Pm-3m YPd3(100) on P-3m1 SrZn2P2(0001) by ML-r2SCAN+rVV10 with HSE06 band edges (remark: this method failed a lab check) => electron barrier 0.81 eV
film of hexagonal Mo<sub>2</sub>GaC(0001) on rhombohedral RbNdS<sub>2</sub>(10-14) by ML-r2SCAN+rVV10 with HSE06 band edges (remark: this method failed a lab check; 4f levels left out) => electron barrier 0.34 eV
film of ζ-Fe2N-type W<sub>2</sub>C(010) on t-ZrO<sub>2</sub>(100), coincidence cell 3 by ML-r2SCAN+rVV10 with HSE06 band edges (remark: this method failed a lab check) => electron barrier 1.44 eV
Pm-3m ZrRu(100) on F-43m BeS(110) by ML-r2SCAN+rVV10 with HSE06 band edges (remark: this method failed a lab check) => electron barrier 1.39 eV
film of body-centered cubic Na(110) on tetragonal CuAlS<sub>2</sub>(101) by ML-r2SCAN+rVV10 with HSE06 band edges (remark: this method failed a lab check) => electron barrier 1.13 eV
film of tetragonal MnIr(112) on mullite-type Bi<sub>2</sub>Al<sub>4</sub>O<sub>9</sub>(001) by ML-r2SCAN+rVV10 with HSE06 band edges (remark: this method failed a lab check) => electron barrier 1.60 eV
film of hexagonal ZrNi<sub>3</sub>(10-10) on cubic ZnSe(110) by ML-r2SCAN+rVV10 with HSE06 band edges (remark: this method failed a lab check) => electron barrier 0.68 eV
film of rock-salt NbN(100) on scheelite-type CaWO<sub>4</sub>(101) by ML-r2SCAN+rVV10 with HSE06 band edges (remark: this method failed a lab check) => electron barrier 0.79 eV
film of bct In(001) on orthorhombic Zn<sub>2</sub>SnO<sub>4</sub>(100) [spinel (110)] by ML-r2SCAN+rVV10 with HSE06 band edges (remark: this method failed a lab check) => electron barrier -0.07 eV
film of hexagonal Ti(0001) on rhombohedral InF<sub>3</sub>(11-20), coincidence cell 3 by ML-r2SCAN+rVV10 with HSE06 band edges (remark: this method failed a lab check) => electron barrier 0.11 eV
film of face-centered cubic Au(110) on wurtzite-stannite Cu<sub>2</sub>HgSiS<sub>4</sub>(010) by ML-r2SCAN+rVV10 with HSE06 band edges (remark: this method failed a lab check) => electron barrier 0.54 eV
Fm-3m Pt(110) on I-42d CuInSe2(110) by ML-r2SCAN+rVV10 with HSE06 band edges (remark: this method failed a lab check) => electron barrier -0.06 eV
film of cubic Fe(110) on tetragonal Ca<sub>2</sub>ZnN<sub>2</sub>(001) by ML-r2SCAN+rVV10 with HSE06 band edges (remark: this method failed a lab check) => electron barrier 1.05 eV
film of hexagonal Ru(0001) on rhombohedral SbI<sub>3</sub>(0001) by ML-r2SCAN+rVV10 with HSE06 band edges (remark: this method failed a lab check) => electron barrier 0.34 eV
Pnma Co2Si(001) on R-3 MgPdF6(01-12) by ML-r2SCAN+rVV10 with HSE06 band edges (remark: this method failed a lab check) => electron barrier 0.88 eV
Fm-3m Au(111) on I-42d ZnSiAs2(100) by ML-r2SCAN+rVV10 with HSE06 band edges (remark: this method failed a lab check) => electron barrier 1.24 eV